At the ML-r²SCAN+rVV10 level, La2HgSe4 (Fd-3m) (at 300 K) shows a lattice thermal conductivity in 100 nm grains of 0.70 W/(m K).
According to ML-r2SCAN meta-GGA, Ba2LaCu5O6 (P-3m1) (at 300 K) has a lattice thermal conductivity in 100 nm grains of 1.49 W/(m K).
At the ML-r²SCAN+U level, SrCaFe$_4$O$_8$ (P$\bar{3}$1m, No. 162) (300 K) shows a lattice thermal conductivity in 100 nm grains of 1.93 W/(m K).
At the ML-r2SCAN meta-GGA level, MgBe$_2$F$_6$ (P4$_2$/mnm, No. 136) (300 K) shows a lattice thermal conductivity in 100 nm grains of 8.0 W/(m K).
At the ML-r²SCAN+rVV10 level, Hf2Si3Hg10O20 (Amm2) (at 300 K) shows a lattice thermal conductivity in 100 nm grains of 1.22 W/(m K).
At the ML-r2SCAN meta-GGA level, Rb$_2$CdGeSe$_4$ (Fddd, No. 70) (300 K) shows a lattice thermal conductivity in 100 nm grains of 0.371 W/(m K).
At the ML-r2SCAN meta-GGA level, Sr2Cu2TeO6Cl2 (P21/c) (at 300 K) shows a lattice thermal conductivity in 100 nm grains of 1.36 W/(m K).
At the ML-r2SCAN meta-GGA level, La15Nd3Er2S30 (I-43m) (at 300 K) shows a lattice thermal conductivity in 100 nm grains of 1.16 W/(m K).
According to ML-r²SCAN+rVV10, KZnGaBr4 (P21/m) (at 300 K) has a lattice thermal conductivity in 100 nm grains of 0.367 W/(m K).
At the ML-r²SCAN+U level, Mg$_2$NiO$_3$ (C2/m, No. 12) (300 K) shows a lattice thermal conductivity in 100 nm grains of 12.5 W/(m K).
According to ML-r2SCAN meta-GGA, BaGeSi$_3$O$_9$ (P$\bar{6}$c2, No. 188) (300 K) has a lattice thermal conductivity in 100 nm grains of 3.25 W/(m K).
At the ML-r²SCAN+rVV10 level, BiOBr (P4/nmm) (at 300 K) shows a lattice thermal conductivity in 100 nm grains of 2.77 W/(m K).
According to ML-r2SCAN meta-GGA, Zr2Al3In3O13 (P4/nmm) (at 300 K) has a lattice thermal conductivity in 100 nm grains of 3.30 W/(m K).
At the ML-r2SCAN meta-GGA level, LaCu3O6 (R3m) (at 300 K) shows a lattice thermal conductivity in 100 nm grains of 4.06 W/(m K).
According to ML-r²SCAN+rVV10, K$_3$HSe$_2$O$_8$ (tripotassium hydrogen diselenate) (C2/c, No. 15) (300 K) has a lattice thermal conductivity in 100 nm grains of 0.74 W/(m K).
At the ML-r2SCAN meta-GGA level, SrRu(PO$_4$)$_2$ (C2/c, No. 15) (300 K) shows a lattice thermal conductivity in 100 nm grains of 2.53 W/(m K).
At the ML-r²SCAN+rVV10 level, Na$_8$MgZnCl$_{12}$ (P1, No. 1) (300 K) shows a lattice thermal conductivity in 100 nm grains of 0.79 W/(m K).
According to ML-r2SCAN meta-GGA, the indium scandium fluoride InScF6 (R-3, No. 148) (300 K) has a lattice thermal conductivity in 100 nm grains of 2.92 W/(m K).
At the ML-r2SCAN meta-GGA level, KNaGdVO5 (P4/nmm) (at 300 K) shows a lattice thermal conductivity in 100 nm grains of 1.78 W/(m K).
At the ML-r²SCAN+U level, Li$_2$ZnW$_2$O$_8$ (P$\bar{1}$, No. 2) (300 K) shows a lattice thermal conductivity in 100 nm grains of 2.81 W/(m K).
According to ML-r2SCAN meta-GGA, BaCuZn$_{14}$O$_{16}$ (Pmmm, No. 47) (300 K) has a lattice thermal conductivity in 100 nm grains of 2.74 W/(m K).
According to ML-r²SCAN+rVV10, Ti$_4$GeSe$_7$S$_6$ (P$\bar{1}$, No. 2) (300 K) has a lattice thermal conductivity in 100 nm grains of 1.88 W/(m K).
At the ML-r2SCAN meta-GGA level, Ba$_8$BeZnS$_5$O$_5$ (Pm, No. 6) (300 K) shows a lattice thermal conductivity in 100 nm grains of 1.08 W/(m K).
At the ML-r2SCAN meta-GGA level, BeCr2S4 (Fd-3m) (at 300 K) shows a lattice thermal conductivity in 100 nm grains of 11.4 W/(m K).